LaCo3 (Pmmn) by ML-DFT (r2SCAN) => K$_{0}$ 85 GPa
CsNa$_{7}$Au$_{2}$O (Cmcm), (010)-oriented surface by ML-DFT (r2SCAN) => WF 1.92 eV